Calculated results with some random noise added

formula	symmetry	system	functional	remark	binding energy (energy cost of separating the pair) for p-type limit, E_F = E_v [eV]
wurtzite GaN	P63mc	vacancy of Ga next to interstitial F	approximate HSE	v_Ga–F_i can rearrange into a lower defect; F_i can rearrange into a lower defect	2.72